| compound | functional | remark | electron barrier from the first layer into the second [eV] |
|---|---|---|---|
| BaZr0.25Ge0.75O3/BiLuO3 on NaSbO3(001) | an ML model of a dielectric-dependent hybrid + SOC | this method failed a lab check | 0.93 |
| β-AlGaO3–β-Al0.75Ga1.25O3 heterointerface on a (010) β-AlGaO3 substrate | an ML model of a dielectric-dependent hybrid + SOC | this method failed a lab check | -0.34 |
| BaTiO3/SrHf0.25Ti0.75O3 on SrTiO3(001) | an ML model of a dielectric-dependent hybrid + SOC | this method failed a lab check | 0.13 |
| Ca0.5Pb0.5Sn0.75Ti0.25O3–Ca0.5Pb0.5Hf0.75Ti0.25O3 heterointerface on a (001) Na0.5Ag0.5NbO3 substrate | an ML model of a dielectric-dependent hybrid + SOC | this method failed a lab check | -0.20 |
| Ba0.5Pb0.5Ti0.75Ge0.25O3–AgTaO3 heterointerface on a (001) LaAlO3 substrate | an ML model of a dielectric-dependent hybrid + SOC | this method failed a lab check | 0.25 |
| β-Al0.5In0.25Ga1.25O3–β-Al1.5Ga0.5O3 heterointerface on a (010) β-Ga2O3 substrate | an ML model of a dielectric-dependent hybrid + SOC | this method failed a lab check | 1.24 |
| β-Al1.5Ga0.5O3–β-Al1.25In0.5Ga0.25O3 heterointerface on a (010) β-Al0.25In0.5Ga1.25O3 substrate | an ML model of a dielectric-dependent hybrid + SOC | this method failed a lab check | -0.86 |
| SrTiO3–Sr0.5Ca0.5Sn0.25Ti0.75O3 heterointerface on a (001) KTaO3 substrate | an ML model of a dielectric-dependent hybrid + SOC | this method failed a lab check | 0.14 |
| KTaO3/SrSnO3 on AgSbO3(001) | an ML model of a dielectric-dependent hybrid + SOC | this method failed a lab check | 0.50 |
| SrSnO3–K0.5Na0.5NbO3 heterointerface on a (001) NaTa0.25Nb0.75O3 substrate | an ML model of a dielectric-dependent hybrid + SOC | this method failed a lab check | -1.05 |
| β-Al1.25Ga0.75O3–β-Al0.75In0.5Ga0.75O3 heterointerface on a (001) β-Al1.25In0.25Ga0.5O3 substrate | an ML model of a dielectric-dependent hybrid + SOC | this method failed a lab check | -1.14 |
| PbHf0.75Sn0.25O3–SrZrO3 heterointerface on a (001) LaInO3 substrate | an ML model of a dielectric-dependent hybrid + SOC | this method failed a lab check | 1.33 |
| Sr0.5Pb0.5HfO3–PbHf0.25Sn0.75O3 heterointerface on a (001) PbHfO3 substrate | an ML model of a dielectric-dependent hybrid + SOC | this method failed a lab check | -0.98 |
| β-Ga2O3–β-AlGaO3 heterointerface on a (001) β-In2O3 substrate | an ML model of a dielectric-dependent hybrid + SOC | this method failed a lab check | 0.79 |
| β-Al0.5In0.25Ga1.25O3–β-Al0.5In0.5GaO3 heterointerface on a (010) β-Al0.25In0.25Ga1.5O3 substrate | an ML model of a dielectric-dependent hybrid + SOC | this method failed a lab check | -0.30 |
| SrZr0.5Ti0.5O3–YScO3 heterointerface on a (001) K0.5Ag0.5TaO3 substrate | an ML model of a dielectric-dependent hybrid + SOC | this method failed a lab check | 2.28 |
| Ba0.5Ca0.5Zr0.75Sn0.25O3–SrZr0.25Sn0.75O3 heterointerface on a (001) Ba0.5Ca0.5Zr0.25Hf0.75O3 substrate | an ML model of a dielectric-dependent hybrid + SOC | this method failed a lab check | -0.75 |
| K0.5Ag0.5Nb0.75Sb0.25O3–K0.5Ag0.5TaO3 heterointerface on a (001) Ca0.5Pb0.5SnO3 substrate | an ML model of a dielectric-dependent hybrid + SOC | this method failed a lab check | 0.65 |
| Sr0.5Pb0.5SnO3–K0.5Na0.5TaO3 heterointerface on a (001) PbTiO3 substrate | an ML model of a dielectric-dependent hybrid + SOC | this method failed a lab check | -0.25 |
| β-Al1.5In0.5O3–β-Al1.25In0.5Ga0.25O3 heterointerface on a (−201) β-In0.5Ga1.5O3 substrate | an ML model of a dielectric-dependent hybrid + SOC | this method failed a lab check | -0.32 |
| β-AlIn0.25Ga0.75O3–β-Al1.5In0.5O3 heterointerface on a (−201) β-Ga2O3 substrate | an ML model of a dielectric-dependent hybrid + SOC | this method failed a lab check | 0.38 |
| β-Al0.5In0.25Ga1.25O3–β-Al0.5In0.5GaO3 heterointerface on a (010) β-In0.25Ga1.75O3 substrate | an ML model of a dielectric-dependent hybrid + SOC | this method failed a lab check | -0.28 |
| β-Al0.75Ga1.25O3/β-Al1.25In0.25Ga0.5O3 on β-Al0.5Ga1.5O3(001) | an ML model of a dielectric-dependent hybrid + SOC | this method failed a lab check | 0.00 |
| LaInO3/La0.5Y0.5ScO3 on KNbO3(001) | an ML model of a dielectric-dependent hybrid + SOC | this method failed a lab check | 1.18 |